Q: What does an ML model of a learned potential give for amorphous Si65Ta23Pd12 oxide?
A: The volumetric mass density is 3.5 g/cm³.

Q: What does ML-r2SCAN give for the (0001) surface of ordered Sr0.75Ca0.25NiO3 in P3c1, #158?
A: The surface energy is 0.9 J m-2.

Q: What does ML-r2SCAN give for ZnAuAg2Ca4 in R-3m, #166?
A: The electrical resistivity at 300 K is 16 uOhm cm.

Q: What does an ML model of a dielectric-dependent hybrid with spin–orbit coupling give for the junction between La0.5Y0.5Al0.75In0.25O3 and SrxPb1−xSnO3 (x = 0.5), (001) orientation, at the in-plane lattice constant of SrTiO3 (remark: this method failed a lab check)?
A: The conduction band lineup (second layer measured from the first layer) is -2.8 eV.

Task: estimate the ML-r2SCAN result for the (01-13) surface of AlNi6La2 in P-3m1, #164.
Answer: surface energy 1.4 J m-2

Q: What does ML-r2SCAN give for Mg8Be8Sn16BiP31 in P1?
A: The electronic contribution to the dielectric constant from r2SCAN is 10.

Task: estimate the ML model of a dielectric-dependent hybrid with spin–orbit coupling result for the junction between β-(InxGa1−x)2O3 (x = 0.125) and β-Al1.25In0.5Ga0.25O3, (010) orientation, at the in-plane lattice constant of β-Al0.25Ga1.75O3 (remark: this method failed a lab check).
Answer: valence band lineup (first layer measured from the second layer) 0.1 eV

Q: What does ML-r2SCAN with HSE06 band edges give for an In contact to H-terminated diamond (001) (remark: this method failed a lab check)?
A: The barrier height ΦBn is 4.9 eV.

Task: estimate the ML-r2SCAN result for Rh4Zn2Mn3Ca3 in P2_1/m, #11.
Answer: ΔHf -0.4 eV atom⁻¹

Task: estimate the ML-r2SCAN result for a-Si0.73Y0.21Sr0.06O1.835 (remark: a learned potential made the glass).
Answer: formation energy per atom (ΔEf) -3.1 eV atom⁻¹

Task: estimate the ML-r2SCAN result for amorphous Hf54Co39Zr7 oxynitride with 22% N (remark: a learned potential made the glass).
Answer: low-frequency dielectric constant 20

Q: What does ML-r2SCAN give for K3AsF6 in P2_1/c, #14?
A: The hole effective mass is 12 m0.

Task: estimate the ML-r2SCAN+rVV10 result for the Pb (100)–PbI2 monolayer interface.
Answer: ideal work of separation (unrelaxed) 0.2 J m-2

Task: estimate the ML-r2SCAN result for a BeMo electrode on amorphous HfO2 (remark: a learned potential made the glass).
Answer: work of separation W_sep without relaxation 3.0 J m-2

Task: estimate the ML-r2SCAN+rVV10 result for a-Al0.34Te0.66 (remark: a learned potential made the glass).
Answer: formation energy per atom (E_form) -0.3 eV atom⁻¹

Q: What does ML-r2SCAN give for the (001) surface of Y2SrSb2Se in Pmmn, #59?
A: The surface energy is 0.4 J m-2.

Q: What does ML-r2SCAN+rVV10 with HSE06 band edges give for I-42d MgGeAs2(100) on R-3m BaSiF6(10-10)?
A: The valence band lineup (film measured from the substrate) is 6.1 eV.

Q: What does ML-r2SCAN give for Ni2B on ZnO(10-10)?
A: The interface energy per unit area is 1.7 J m-2.

Q: What does ML-r2SCAN give for Tl on AlGaAs2(110)?
A: The interface energy per unit area is 0.7 J m-2.

Q: What does ML-r2SCAN+rVV10 give for Sc32Zn7PbSm16 in I-42m, #121?
A: The ΔHf is -0.1 eV atom⁻¹.

Q: What does ML-r2SCAN give for Rh12Nb13Sc3Zr3 in P4/mnc, #128?
A: The estimated band-gap energy is 0.0 eV.

Task: estimate the ML-r2SCAN+rVV10 with HSE06 band edges result for C2/c GdNbO4 (110) deposited on P2_13 RuGe (100) (remark: 4f levels left out).
Answer: valence band lineup (film measured from the substrate) -3.0 eV

Q: What does an ML model of a dielectric-dependent hybrid with spin–orbit coupling give for the junction between KTaxSb1−xO3 (x = 0.25) and LaxY1−xScO3 (x = 0.5), (001) orientation, at the in-plane lattice constant of KTaO3 (remark: this method failed a lab check)?
A: The conduction band lineup (second layer measured from the first layer) is 3.9 eV.

Q: What does ML-HSE06 give for Pd9Cu8Ti7Mg in Fm-3m, #225?
A: The estimated band-gap energy is 0.0 eV.